Estimated by a model fitted to DFT

crystal  functional  remark  interfacial work of separation [J/m²]
Sr (001) in contact with Ga<sub>2</sub>O<sub>3</sub> (100) (β-gallia type)  ML-estimated r2SCAN+rVV10  this method failed a lab check: a work of adhesion's change between two substrates  1.13
Pm-3m TmAu(111) on P63/mmc MnTe(10-12)  ML-estimated r2SCAN+rVV10  this method failed a lab check: work of separation  1.62
Ir (001) in contact with N-terminated TaN (0001) (tungsten carbide type)  ML-estimated r2SCAN+rVV10  this method has passed no lab check, and failed one on pairs that react  3.46
tetragonal Co<sub>2</sub>B (101) on top of cubic TaN (100)  ML-estimated r2SCAN+rVV10  -  3.42
hexagonal BeO (10-10) on top of cubic KCl (100)  ML-estimated r2SCAN+rVV10  -  0.6
cubic MgRh<sub>2</sub>O<sub>4</sub> (100) on top of cubic BaZrO<sub>3</sub> (100)  ML-estimated r2SCAN+rVV10  -  2.17
orthorhombic Ag<sub>3</sub>AsS<sub>4</sub> (110) on top of cubic CsPbF<sub>3</sub> (100)  ML-estimated r2SCAN+rVV10  -  0.36
hexagonal MoC (11-20) on top of body-centered cubic Li (100)  ML-estimated r2SCAN+rVV10  -  2.48
orthorhombic CaTi<sub>2</sub>O<sub>4</sub> (021) on top of tetragonal TaRu (111)  ML-estimated r2SCAN+rVV10  -  3.82
Rh (001) in contact with scheelite-type SrMoO<sub>4</sub> (001)  ML-estimated r2SCAN+rVV10  this method failed a lab check: a work of adhesion's change between two substrates  0.97
hexagonal HfB<sub>2</sub> (10-11) on top of orthorhombic PtSi (100)  ML-estimated r2SCAN+rVV10  -  3.21
hexagonal Ta<sub>2</sub>GaC (0001) on top of cubic ErAuSn (110)  ML-estimated r2SCAN+rVV10  this method failed a lab check: work of separation  3.34
α-Co<sub>2</sub>Si (100) on top of orthorhombic Ni<sub>2</sub>Si (100)  ML-estimated r2SCAN+rVV10  -  5.92
rhombohedral PdCoO<sub>2</sub> (01-15) on top of tetragonal NbPd<sub>3</sub> (001)  ML-estimated r2SCAN+rVV10  -  3.98
rhombohedral BaTiF<sub>6</sub> (11-20) on top of tetragonal PtS (110)  ML-estimated r2SCAN+rVV10  -  0.26
P63mc InN(10-10) on Fm-3m BaTe(100)  ML-estimated r2SCAN+rVV10  -  0.79
Pbcn MgNb2O6(010) on Fm-3m CaF2(111)  ML-estimated r2SCAN+rVV10  -  0.79
cubic YIr<sub>2</sub> (110) on top of t-ZrO<sub>2</sub> (100)  ML-estimated r2SCAN+rVV10  this method failed a lab check: work of separation  2.08
trigonal ZrS<sub>2</sub> (0001) on top of hexagonal Si<sub>3</sub>N<sub>4</sub> (0001)  ML-estimated r2SCAN+rVV10  -  0.81
Nb(110) on Si2N2O(010) (sinoite structure)  ML-estimated r2SCAN+rVV10  this method failed its lab check  2.79
Cu (001) in contact with fluorite-type SrF<sub>2</sub> (110)  ML-estimated r2SCAN+rVV10  this method failed a lab check: a work of adhesion's change between two substrates  0.44
orthorhombic Ag<sub>3</sub>Sn (001) on top of orthorhombic PdGe (011)  ML-estimated r2SCAN+rVV10  -  1.57
tetragonal PdHg (101) on top of B1 LaBi (100)  ML-estimated r2SCAN+rVV10  -  1.34
P-421m AgYTe2(101) on Pnma ThS2(001)  ML-estimated r2SCAN+rVV10  -  1.12